Estimates for ideal, clean interfaces

crystal, functional, remark, ideal work of separation (W_sep) [J m-2]
cubic YPt3(111) on rhombohedral Ba2BiSbO6(0001), ML-estimated r2SCAN+rVV10, this method failed a lab check: work of separation, 2
cubic scandium monosulfide (100) on cubic aluminum arsenide (110), ML-estimated r2SCAN+rVV10, this method failed a lab check: work of separation, 0.56
Fm-3m PrH2(110) on Pa-3 PtP2(110), ML-estimated r2SCAN+rVV10, this method failed a lab check: work of separation, 2.45
cubic YIr2(100) on antiperovskite Ti3InN(100), ML-estimated r2SCAN+rVV10, -, 3.83
AlB2-type ThNi2(10-11) on cubic rubidium chloride (110), ML-estimated r2SCAN+rVV10, this method failed a lab check: work of separation, 0.48
cubic strontium fluoride (111) on tetragonal potassium tetrafluoroaluminate (001), ML-estimated r2SCAN+rVV10, -, 0.19
cubic PdCu3(111) on hexagonal iron monostannide (10-10), ML-estimated r2SCAN+rVV10, -, 2.64
orthorhombic iron diselenide (010) on cubic rubidium chloride (100), ML-estimated r2SCAN+rVV10, -, 0.25
cubic zinc ferrite (111) on monoclinic manganese phosphorus trisulfide (001), ML-estimated r2SCAN+rVV10, -, 0.42
α-Ta(110) on tetragonal hafnium oxide (001), ML-estimated r2SCAN+rVV10, this method failed a lab check: work of separation, 2.29
tetragonal Ti5Se4(110) on orthorhombic Ba2ZnAs2(010), ML-estimated r2SCAN+rVV10, this method failed a lab check: work of separation, 0.69
Pnnm CrB4(100) on P-3m1 CaMg2Sb2(0001), ML-estimated r2SCAN+rVV10, this method failed a lab check: work of separation, 2.48
Im-3m Cs(100) on I-42d CdGeAs2(101), ML-estimated r2SCAN+rVV10, this method failed a lab check: work of separation, 0.95
Fd-3m Bi2Ir2O7(110) on Im-3m Cr(110), ML-estimated r2SCAN+rVV10, -, 4.52
orthorhombic chromium monoboride (010) on tetragonal niobium arsenide (103), ML-estimated r2SCAN+rVV10, -, 3.67
hexagonal tungsten mononitride (0001) on monoclinic zirconium tritelluride (001), ML-estimated r2SCAN+rVV10, -, 1.59